Estimates, from a fitted model

# ML-estimated formation enthalpy [eV/atom]; ML-estimated atomic volume [Å³]
rubidium tetrachloropalladate: -1.65 32.1
Sm2WSe4S: -1.50 23.0
HBF4: -2.59 12.37
KIn: -0.22 36.3
Rb2(N3)I [P4/mbm]: -0.57 26.5
Gd0.75Y1.25O3: -3.88 15.16
TiRh8: -0.30 13.86
MoH2O4: -1.53 11.37
K2LiLuCl6: -2.42 26.1
Rb3B3Ir2F20: -2.57 14.87
iron(II) selenate: -1.18 13.06
PrAgO: -1.94 19.13
molybdenum monoxide: -1.40 11.21
Sn4Bi2S7 [R-3m]: -0.46 24.8
Nb7.1Ni5.9: -0.22 14.43
BaCrS4: -1.20 24.9
AgSiNO [P21/m]: -1.31 13.07
Tb4Ge2S3O7: -2.85 15.24
BaYAlS4: -2.12 24.8
PrNiSi2: -0.82 17.30
Sn0.33Ir0.67O2: -1.15 11.09
Cs2LiHoF6: -3.64 17.59
PrP2HO6: -2.70 12.94
strontium nitride: -0.70 22.8
LaZn4Ni: -0.35 17.48
Ga2Cr: -0.12 14.82
CdCl3: -1.14 25.6
InSn3: -0.06 26.8
Zr0.99Mg0.01H1.96: -0.58 9.19
CeFO: -4.15 15.42
NaIH2S: -0.68 24.3
Rb2KLaCl6: -2.43 35.3